In C5I8Br9, ML-estimated melting temperature is 270 kelvins.

In P2TeO7, ML-estimated melting temperature is 950 kelvins.

In YbBS3, ML-estimated melting temperature is 1200 kelvins.

In Ba0.45Sr0.55SnF4, ML-estimated melting temperature is 780 kelvins.

In GaTb2, ML-estimated melting temperature is 1600 kelvins.